Machine-learning estimates, not calculations

Compound  Case  Method  Binding energy for all-neutral constituents [eV]
rutile SnO2  Ag_Sn substitution paired with yttrium at a tin site  ML-predicted HSE06  1.09